Estimates for ideal, clean interfaces

When Fm-3m NdSb(100) on Fm-3m Co(111) is calculated with surrogate r2SCAN+rVV10, the W<sub>sep</sub> is 2.3 J m-2.

We ran surrogate r2SCAN+rVV10 on R-3m Bi<sub>2</sub>Te<sub>3</sub>(0001) with a P-3m1 MgBe<sub>2</sub>N<sub>2</sub>(0001) overlayer and found that its W<sub>sep</sub> is 0.29 J m-2.

We ran surrogate r2SCAN+rVV10 on P6<sub>3</sub>/mmc YCuO<sub>2</sub>(11-22) with a Fd-3m ZnGa<sub>2</sub>O<sub>4</sub>(100) overlayer and found that its W<sub>sep</sub> is 2.16 J m-2.

We ran surrogate r2SCAN+rVV10 on Pm-3m TmTl(110) on R-3 CaSnO3(01-12) (remark: this method failed a lab check: work of separation) and found that its W<sub>sep</sub> is 2.28 J m-2.

When Cmcm Zr3AlN(001) on P-3m1 Cs2PtC2(10-10) is calculated with surrogate r2SCAN+rVV10 (remark: this method failed a lab check: work of separation), the W<sub>sep</sub> is 1.15 J m-2.

When P6<sub>3</sub>/mmc WSe<sub>2</sub>(0001) with an I4/mmm NbPd<sub>3</sub>(001) overlayer is calculated with surrogate r2SCAN+rVV10 (remark: this method failed a lab check: work of separation), the W<sub>sep</sub> is 1.32 J m-2.

When Pnnm FeP<sub>2</sub>(001) with a P-6m2 WN(10-10) overlayer is calculated with surrogate r2SCAN+rVV10 (remark: this method failed a lab check: work of separation), the W<sub>sep</sub> is 2.1 J m-2.

We ran surrogate r2SCAN+rVV10 on Pm-3m MgPd(100) with a P6<sub>3</sub>/mmc Dy(0001) overlayer and found that its W<sub>sep</sub> is 3.42 J m-2.